According to ML-r2SCAN+rVV10, C2/c PrNbO4(010) on Cmcm ZrSi2(010) (remark: this method failed a lab check) has a work of separation of 1.98 J/m².
At the ML-r2SCAN+rVV10 level, Mg2Sn(111) with a BaSrTi2O6(110) [perovskite (100)] overlayer (remark: this method failed a lab check) shows a work of separation of 1.39 J/m².
According to ML-r2SCAN+rVV10, tetragonal GeO2(101) with a hexagonal BN(0001) overlayer, fit 2 (remark: this method failed a lab check) has a work of separation of 0.36 J/m².
According to ML-r2SCAN+rVV10, Ba2HfS4(110) with a LaNi2(110) overlayer (remark: this method failed a lab check) has a work of separation of 1.58 J/m².
At the ML-r2SCAN+rVV10 level, Fd-3m Si(100) on Fd-3m Si(110), fit 2 (remark: this method failed a lab check) shows a work of separation of 2.72 J/m².
At the ML-r2SCAN+rVV10 level, CuSbS2(001) with a ZnSiAs2(110) overlayer (remark: this method failed a lab check) shows a work of separation of 0.63 J/m².
At the ML-r2SCAN+rVV10 level, SrZnO2(001) with an As(0001) overlayer (remark: this method failed a lab check) shows a work of separation of 0.56 J/m².
At the ML-r2SCAN+rVV10 level, AlInP2(112) [zincblende (110)] with a RbNdS2(10-14) overlayer (remark: this method failed a lab check) shows a work of separation of 0.63 J/m².
According to ML-r2SCAN+rVV10, Gd2Sn2O7(110) with a ScAlN2(110) [wurtzite (10-10)] overlayer (remark: this method failed a lab check) has a work of separation of 1.85 J/m².
At the ML-r2SCAN+rVV10 level, CaO(100) with an Ag3Sn(100) overlayer (remark: this method failed a lab check) shows a work of separation of 0.66 J/m².
At the ML-r2SCAN+rVV10 level, P42/mnm SnO2(110) on P4/mbm Hf3Si2(100) (remark: this method failed a lab check) shows a work of separation of 3.83 J/m².
According to ML-r2SCAN+rVV10, SnS(100) with a Ta2C(10-10) overlayer (remark: this method failed a lab check) has a work of separation of 2.86 J/m².
At the ML-r2SCAN+rVV10 level, SnS(100) with a TaIr3(111) overlayer (remark: this method failed a lab check) shows a work of separation of 1.75 J/m².
According to ML-r2SCAN+rVV10, Zn2SnO4(010) [spinel (110)] with a Ho(10-10) overlayer (remark: this method failed a lab check) has a work of separation of 5.31 J/m².
According to ML-r2SCAN+rVV10, ZnGeP2(100) with a bcc W(110) overlayer (remark: this method failed a lab check) has a work of separation of 3.09 J/m².
At the ML-r2SCAN+rVV10 level, P42/mnm CoF2(100) on F-43m BAs(110) (remark: this method failed a lab check) shows a work of separation of 1.40 J/m².